- orthorhombic BaMgF4(010) on top of monoclinic As2Se3(010): ML-r2SCAN+rVV10 (remark: this method failed a lab check) ideal work of separation (W_sep) 0.30 J/m2
- monoclinic ZnWO4(010) on top of rhombohedral Al2O3(01-12): ML-r2SCAN+rVV10 (remark: this method failed a lab check) ideal work of separation (W_sep) 1.81 J/m2
- hexagonal NbN(10-11) on top of tetragonal La2O2Te(103): ML-r2SCAN+rVV10 (remark: this method failed a lab check) ideal work of separation (W_sep) 1.93 J/m2
- trigonal CaCd2As2(0001) on top of tetragonal Ba2ZnN2(001): ML-r2SCAN+rVV10 (remark: this method failed a lab check) ideal work of separation (W_sep) 1.09 J/m2
- hexagonal V2AlC(0001) on top of tetragonal Cu2CdGeSe4(001): ML-r2SCAN+rVV10 (remark: this method failed a lab check) ideal work of separation (W_sep) 3.04 J/m2
- cubic BeSe(110) on top of delafossite PtCoO2(0001): ML-r2SCAN+rVV10 (remark: this method failed a lab check) ideal work of separation (W_sep) 3.06 J/m2
- P-3m1 CaZn2P2(10-11) on Cmce Bi2TeO6(010): ML-r2SCAN+rVV10 (remark: this method failed a lab check) ideal work of separation (W_sep) 1.22 J/m2
- P4/nmm PrOI(001) on Fm-3m Fe3Ga(110), fit 2: ML-r2SCAN+rVV10 (remark: this method failed a lab check) ideal work of separation (W_sep) 0.43 J/m2
- monoclinic LaNbO4(110) on top of InSe(0001) (P-6m2): ML-r2SCAN+rVV10 (remark: this method failed a lab check) ideal work of separation (W_sep) 0.35 J/m2
- Im-3m Na(110) on P63/mmc InSe(0001): ML-r2SCAN+rVV10 (remark: this method failed a lab check) ideal work of separation (W_sep) 0.65 J/m2
- cubic MgAg(110) on top of orthorhombic Zn2SnO4(001) [spinel (100)]: ML-r2SCAN+rVV10 (remark: this method failed a lab check) ideal work of separation (W_sep) 1.98 J/m2
- P-62m TaN(11-20) on R-3m NaNdTe2(10-14), fit 2: ML-r2SCAN+rVV10 (remark: this method failed a lab check) ideal work of separation (W_sep) 0.68 J/m2